# Approximate values from a learned model (not calculations)

crystal  space group  case  functional  remark  result
ReBrCl3  Pbca  at 300 K  ML-r²SCAN+rVV10  -  median speed (heat carriers) 1.37 km/s
monoclinic Cs$_{2}$TaNiSe$_{4}$  Cm, #8  -  ML-r²SCAN+rVV10  -  vibrational free energy (100 K) 12.2 meV/atom
monoclinic Sr$_{6}$Ti$_{3}$Fe$_{2}$Te$_{2}$O$_{20}$  Pc, #7  -  ML-r²SCAN+U and HSE06  -  birefringence 0.047
Mg3SeS2  C2/c  interstitial H, in the growth that favours it most  ML-r²SCAN+rVV10 with HSE06 band edges  further charges may be stable  formation energy with Fermi level at valence band top (charge -1) 4.77 eV
rhombohedral Na$_{2}$Zn$_{5}$NiO$_{7}$  R-3, #148  -  ML-r²SCAN  -  distance to the next valence band 0.008 eV
monoclinic Ag$_{6}$ZnSb$_{5}$  P2/m, #10  -  ML-r²SCAN  -  longitudinal sound speed 3.32 km/s
tetragonal Zn$_{5}$SeTe$_{4}$  I-4m2, #119  -  ML-r²SCAN  -  r2SCAN gap without the coupling 1.69 eV
triclinic Hf$_{2}$RuTe$_{2}$  P-1, #2  -  ML-r²SCAN  -  universal anisotropy index 1.06
rhombohedral Y$_{3}$Cu$_{4}$  R-3, #148  -  ML-r²SCAN  -  permittivity at 633 nm (ε1) -8.8
monoclinic Cs$_{4}$CuAuAs$_{2}$  C2/m, #12  -  ML-r²SCAN  -  vibrational free energy (100 K) 1.3 meV/atom
Ta(110) on top of WSi-terminated W$_{5}$Si$_{3}$(110)  -  -  ML-r²SCAN+rVV10  this method failed a lab check  work of adhesion (at most twice the metal's surface energy) 5.1 J/m²
cubic Sc$_{6}$Ni$_{8}$Rh$_{8}$Si$_{7}$  Fm-3m, #225  -  ML-r²SCAN  -  states at Fermi level 0.530 per eV per atom